- rhombohedral Ba4Ta2WO12 in R3m, no. 160: ML-DFT-HSE06 predicted band gap 4.32 eV
- cubic ScHfRhPd in F-43m, no. 216: ML-DFT-r2SCAN bulk modulus 155 GPa
- a-La–Nb–Al–O (23.4 at.% La, 8.4 at.% Nb, 4.8 at.% Al and 63.4 at.% O): ML-r²SCAN+rVV10 (remark: a learned potential made the glass) Young's modulus 84 GPa
- In0.5Al0.5As0.8125Sb0.1875/In0.8125Al0.125Ga0.0625As0.75Sb0.25 interface (substrate: InP(001)): ML-HSE06 with spin–orbit coupling (remark: this method failed a lab check) electron barrier from the first layer into the second -0.45 eV
- amorphous Y37Sr32Si31 oxide: ML-DFT-r2SCAN (remark: a learned potential made the glass) formation energy -3.39 eV/atom
- tetragonal SrRu2Ge2B in P4/mmm, no. 123: ML-DFT-r2SCAN predicted band gap 0.00 eV
- Zn2ScGaS5 in R3m: ML-DFT-r2SCAN shear modulus 29.8 GPa
- a-GeTeSe (atomic ratio Ge:Te:Se = 23:24:53): ML-DFT-r2SCAN (remark: a learned potential made the glass) static dielectric constant 11.5
- orthorhombic Fe5Ge3(221) surface in Cmmm, no. 65: ML-RPBE adsorption energy of CH3 by RPBE 0.62 eV
- tetragonal BaSrCaH4F2 in I4mm, no. 107, interstitial Ba (Ba_i), in the growth regime where the defect forms most readily: ML-r²SCAN with HSE06 band edges (remark: further charges may be stable) formation energy with Fermi level in mid gap 3.50 eV
- triclinic BiAuSc2O6 in P1, no. 1: ML-r²SCAN+rVV10 shear modulus 51 GPa
- film of crystalline Ir3Ni on amorphous zirconia: ML-DFT-r2SCAN (remark: a learned potential made the glass; this method failed a lab check) effective work function 4.89 eV
- amorphous Hf94Sr6 oxide: ML-r²SCAN+rVV10 (remark: a learned potential made the glass) density 9.19 g/cm³
- solid solution of magnesium in copper at a temperature of 850 K: ML-DFT-r2SCAN free energy of segregation to grain boundaries -0.44 eV
- tetragonal PrYSi in P4/nmm, no. 129: ML-DFT-r2SCAN shear modulus 36.0 GPa
- hexagonal VSi2(10-11) surface in P6422, no. 181: ML-BEEF-vdW, on RPBE's structures adsorption energy of H by BEEF-vdW -0.06 eV